# Approximate values from a learned model for known or invented materials (not simulated directly)

Formula & Space group & Case & Functional & Remark & Result \\
\hline
β-Ga$_{1.75}$In$_{0.25}$O$_3$–β-In$_{0.5}$Al$_{1.5}$O$_3$ heterointerface, strained to β-Al$_{1.5}$In$_{0.25}$Ga$_{0.25}$O$_3$ ($\bar{2}$01) & - & - & an ML model of a dielectric-dependent hybrid + spin-orbit coupling & this method failed a lab check & valence band offset ΔE$_v$ (positive if lower in β-Al$_{1.5}$In$_{0.5}$O$_3$) 0.19 eV \\
amorphous (PbO)$_{0.758}$(Nb$_2$O$_5$)$_{0.242}$ & - & - & ML-r2SCAN with HSE06's shift & a learned potential made the glass; this method failed a lab check & estimated Tauc band gap 3.54 eV \\
ordered Cd$_{0.5}$Zn$_{0.5}$ & P$\bar{6}$2m, #189 & - & ML-r2SCAN & - & ħω_p 7.04 eV \\
K2Si2O5 & Cc & Si vacancy, in the growth that favours it most & ML-r2SCAN with HSE06 band edges & further charges may be stable & formation energy for E$_F$ in the middle of the band gap 4.34 eV \\
Y2Fe12Co5 & R-3m & - & ML-r2SCAN & - & ħω_p 3.59 eV \\
tetragonal ditantalum silicide (101)/tetragonal BST50(110) [perovskite (100)] & - & - & ML-r2SCAN+rVV10 with HSE06 band edges & this method failed a lab check & n-SBH 0.23 eV \\
amorphous Si58La32Ti6Sr4 oxide & - & - & ML-HSE06 & a learned potential made the glass & estimated band gap including tail states 5.16 eV \\
Ti7Hf3O20 & I4mm & - & ML-r2SCAN & without LO-TO splitting & ω$_{max}$(Γ) 854 cm^-1 \\
Sc2PtSb4 & Cmcm & - & ML-r2SCAN & - & shear modulus of elasticity 33.0 GPa \\
amorphous Zn39In36Al25 oxide & - & - & ML-r2SCAN & a learned potential made the glass & static dielectric constant 12.9 \\
GaGeAsSe & P3m1 & - & ML-r2SCAN & - & shear modulus of elasticity 16.8 GPa \\
amorphous (SiO$_2$)$_{0.6}$(SrO)$_{0.36}$(TiO$_2$)$_{0.04}$ & - & - & ML-r2SCAN & a learned potential made the glass & formation energy per atom -3.10 eV atom⁻¹ \\
Ga$_4$Ir$_3$La & P4/mmm, #123 & (113) slab & ML-r2SCAN & - & workfunction 4.06 eV \\
Hf3V2Cu9S14 & R-3m & - & ML-r2SCAN+rVV10 & - & B$_0$ 75 GPa \\
interface between a-Ti$_{0.6}$Ca$_{0.4}$O$_{1.6}$ and InGaAs$_2$ & - & - & ML-r2SCAN with hybrid band edges & a learned potential made the glass; this method failed a lab check & conduction band offset ΔE$_c$ (positive if lower in InGaAs$_2$) 2.16 eV \\
zirconium nitride (100) contact to single-layer platinum ditelluride & - & - & ML-r2SCAN+rVV10 & - & rigid work of separation 1.38 J/m2 \\
amorphous Fe$_{63}$Ge$_{25}$Te$_{12}$ (at.%) & - & - & ML-r2SCAN & a learned potential made the glass & mass per unit volume 7.33 g/cm3 \\
AuScTe$_2$ & Amm2, #38 & Sc–Au antisite pair, charge: 0 & ML-r2SCAN & - & formation energy of a close antisite pair 1.36 eV \\
Br$_4$LiTl & P2$_1$/c, #14 & - & ML-HSE06 & - & electronic part of the relative permittivity (ε$_{el}$) 3.81 \\
lithium metavanadate & C2/c, #15 & - & ML-r2SCAN+U & - & electronic part of the relative permittivity (ε$_{el}$) 3.51 \\
O$_8$P$_2$SrZr & P$\bar{1}$, #2 & Zr on the Sr site (Zr$_{\mathrm{Sr}}$) & ML-DD-RSH-CAM & further charges may be stable & charge-state transition level (+/0) referenced to the VBM 7.03 eV \\
Ca$_2$N$_6$Si$_2$Sn$_3$ & C2/c, #15 & Sn on the Ca site (Sn$_{\mathrm{Ca}}$) & ML-DD-RSH-CAM & further charges may be stable & charge-state transition level (0/-) referenced to the VBM 1.94 eV \\
CaSi$_2$Zn$_6$ & P4/mmm, #123 & - & ML-r2SCAN & - & E$_{form}$ -0.16 eV atom⁻¹ \\
FH$_{12}$N$_3$OW$_{10}$ & P$\bar{1}$, #2 & - & ML-r2SCAN+rVV10 & - & hole mass 4.8 mₑ \\